Estimates, from a fitted model

Columns: ML-estimated smallest direct gap [eV]; ML-estimated bulk modulus [gigapascals]; ML-estimated band gap [eV]; ML-estimated Young's modulus [gigapascals]
vanadium oxide (VO$_{3}$) | 2.20 51 1.83 80
europium tin mercury sulfide (Eu$_{2}$SnHgS$_{6}$) | 1.63 61 1.47 61
Li2.05Sb0.1Se0.95 [Fm-3m] | 3.28 32.7 2.88 61
Ta$_{0.5}$Hf$_{0.28}$N$_{0.5}$O$_{1.72}$ | 3.30 150 2.89 191
Re$_{2}$F$_{5}$O$_{4}$ | 4.50 14.4 3.95 25.3
GeS$_{0.38}$Se$_{0.62}$ | 1.32 38.3 1.32 49.6
potassium calcium chloride | 7.79 23.7 7.62 30.7
silver dysprosium oxide (AgDyO$_{2}$) | 4.31 117 3.51 91
lanthanum molybdenum nitride (LaMoN$_{3}$) [R3c] | 1.90 158 1.08 182
Si$_{2}$Hg$_{3}$S$_{2}$Cl$_{10}$ | 4.35 12.5 3.81 15.9
indium copper sulfide (In$_{2}$CuS$_{4}$) | 1.17 69 1.09 63
barium ytterbium selenide (BaYb$_{4}$Se$_{7}$) | 1.08 61 1.45 69
Li$_{2}$N$_{2}$Pd | 2.05 87 1.17 144
magnesium tungsten nitride (Mg$_{3}$WN$_{4}$) | 4.37 121 3.49 161
Sn0.64In0.36S | 1.45 39.6 1.16 48.4
rubidium zinc chloride (Rb$_{6}$ZnCl$_{8}$) | 6.65 16.4 6.59 20.4
Tl$_{2}$TeSe$_{3}$ | 1.22 21.3 1.13 28.3
La0.41Bi1.59S3 | 1.31 49.0 0.88 58
Ca$_{3}$SbAs | 1.54 41.8 1.29 66
Si0.059Ge0.9075Ga0.0185Sn0.015 | 0.79 72 0.66 106
Zn0.032Cd0.768In2.1Ag0.1Te4 | 1.18 27.7 1.04 36.4
Er$_{2}$Mn$_{6}$Nb$_{6}$Cl$_{2}$O$_{23}$ | 2.63 134 2.57 138
SbAg$_{3}$Se$_{4}$ | 0.84 38.7 0.71 31.0
Te$_{0.87}$Sm$_{0.13}$S$_{1.9}$ [Fm$\bar{3}$m] | 1.85 21.3 1.53 31.9
K$_{2}$TbB$_{4}$PdC$_{2}$ | 1.89 77 1.49 117
yttrium zinc phosphide (Y$_{3}$Zn$_{3}$P$_{5}$) | 1.23 75 0.91 116
Y2Se3 | 2.12 55 2.22 66
tantalum lead sulfide (Ta$_{2}$Pb$_{3}$S$_{8}$) [P2$_{1}$3] | 1.66 31.0 1.49 40.7
sodium bismuth sulfide (Na$_{3}$BiS$_{4}$) | 2.12 24.9 1.98 29.2
Cu3Pr2P4S16 | 2.64 38.6 2.27 49.2
Cl$_{3}$N | 3.78 6.8 3.74 11.4
H10K2LiO19V5 | 3.73 29.9 2.88 42.5